Estimates from a network trained on simulations for possibly hypothetical materials (not first-principles results)

[ML-DFT-r2SCAN] YFePoO6 in P-31c, (0001) surface: IP = 6.6 eV
[ML-r²SCAN+rVV10] Pb3MgS4 in I-43m, cubic, (310) face: IP = 4.7 eV
[ML-r²SCAN+rVV10] nickel disulfide (NiS2) in P6_3/mmc, hexagonal, (0001) face: IP = 5.7 eV
[ML-DFT-r2SCAN] SnRuCl5 in R3, rhombohedral, (11-20) face: IP = 6.4 eV
[ML-DFT-r2SCAN] CaLa2ThO6 in R32, (0001) surface: IP = 3.8 eV
[ML-r²SCAN+rVV10] Nb4OTe9I4 in C2/c, monoclinic, (100) face: IP = 5.1 eV
[ML-DFT-r2SCAN] Ba11Fe2O14 in P-1, triclinic, (-114) face: IP = 2.6 eV
[ML-DFT-r2SCAN] GdMnSbO6 in P312, trigonal, (0001) face: IP = 5.1 eV
[ML-DFT-r2SCAN] NiCdZn2O4 in Pmn2_1, orthorhombic, (110) face: IP = 5.3 eV
[ML-DFT-r2SCAN] LaNbO4 in P2/c, (010) surface: IP = 7.2 eV
[ML-r²SCAN+rVV10] OsInGaAl in Pmn2_1, orthorhombic, (010) face: IP = 4.6 eV
[ML-r²SCAN+rVV10] Zn4SeS3 in R-3m, rhombohedral, (10-14) face: IP = 5.6 eV
[ML-r²SCAN+rVV10] B6O2F4 in P2_1/c, monoclinic, (100) face: IP = 6.9 eV
[ML-DFT-r2SCAN] VO(TaO4) in P2_1/c, monoclinic, (111) face: IP = 8.1 eV
[ML-DFT-r2SCAN] AgMgInSe3 in C222, (010) surface: IP = 5.9 eV
[ML-DFT-r2SCAN] MnZr2O5 in Cmcm, orthorhombic, (110) face: IP = 4.9 eV